Estimates, from a fitted model

ML-estimated electronic permittivity
Au2ZnSnS0.9Se3.1: 8.8
K2Se5: 6.3
TmZnO3: 3.79
CdH: 7.6
Rb0.92Cs0.08Br: 2.33
Ge0.4Si0.6C: 6.9
Cu2ZnSnS0.74Se3.26: 8.6
Sc2InF9: 2.00
KGe2As3: 9.7
ScI3 [P-3]: 4.75
Cs2Ca2Cu2PtO7: 4.22
ZnCs2SnS4: 3.97
Al0.88Ga0.12N: 4.25
Rb3EuCd2As3: 8.9
Zr3CuO7: 4.91
BiSbTeS2: 21.4
EuBr2: 3.29
Dy2Pt2O7: 6.0
Ba2Zn2Fe12O22 [#166]: 5.0
Mg2MnSe3 [#62]: 5.8
Al0.12Ga0.38In0.5P0.7As0.3: 9.4
Ni2Ag10Pd3O13: 8.7
CeIN: 6.7
ZrSeO5: 3.27